These notes report only estimates from a machine-learned model of what the named methods would give, not calculations or measurements. Some random noise has been added.

In ML-estimated hybrid DFT (HSE06), the binding energy (neutral pair from neutral constituents, positive means attraction) associated with manganese on a lattice site next to copper on a lattice site (Mn_Si–Cu_Si) in Si is 0.7 eV.
For a Ni–Cr defect pair (Ni_i–Cr_i) in α-germanium, the binding energy of the complex (neutral pair from neutral constituents, > 0 is attractive) expected from ML-estimated hybrid DFT (HSE06) is about 0.96 eV.
For the dopant-decorated vacancy GaV in Ge with one aluminum atom in an interstitial position attached, we find the ML-estimated hybrid DFT (HSE06) interstitial detachment energy (cost of moving the added interstitial far from the cluster, all species neutral) to be 5.51 eV.
If you need the neutral-interstitial binding energy for the sodium interstitial attached to a vacancy with two Sn on neighbouring lattice sites in diamond cubic Si, ML-estimated hybrid DFT (HSE06) gives 1.6 eV.
Next is Cd on Si's site next to Fe on Si's site in zinc-blende SiGe (F-43m, an ordered alloy), where ML-estimated hybrid DFT (HSE06) puts the E$_b$ (positive if bound) for neutral defects at 0.3 eV.
